Predictions of a model fitted to DFT for possibly hypothetical materials

Crystal	Space group	Functional	Hole effective mass m_h* [m0]
Ca₄GeTeI₂	P2/m	ML-r2SCAN+rVV10	0.70
BaSr₃S₄	Cmmm	ML-r2SCAN+rVV10	0.92
Ag₂In₂GeS₆	Cc	ML-r2SCAN+rVV10	1.39
BaAg₂O₄	I4₁/a	ML-r2SCAN	6.8
SbB3Se6	P-1	ML-r2SCAN+rVV10	1.25
GdTiTaO6	P212121	ML-r2SCAN	5.8
Tl₂PuBr₂Cl₄	C2/m	ML-r2SCAN+rVV10	2.61
NiGa₂O₄	P2₁/m	ML-r2SCAN+U	3.04
Ba₂NpHfO₆	C2/m	ML-r2SCAN+U	15.8
C₁₅H₈Br₂N₂	P1̄	ML-r2SCAN+rVV10	5.2
CaPd(VO₄)₂	P3̄	ML-r2SCAN	3.6
Li₂CaHf₂N₄	R3̄m	ML-r2SCAN+rVV10	0.65